These calculated values have been blurred a little, so none is exact

Task: estimate the approximate HSE06 result for Zr at a Hf site paired with a V_O vacancy in monoclinic HfO2.
Answer: thermodynamic +1/0 level above the valence band 3.61 eV

Task: estimate the approximate HSE06 result for Mn on Ga's site next to Si on Ga's site in wurtzite GaN.
Answer: E_B (neutral) 1.95 eV

Q: What does approximate HSE06 give for the Si_C-C_i complex in 4H-SiC?
A: The binding energy (Fermi level at the conduction band's bottom) is 0.43 eV.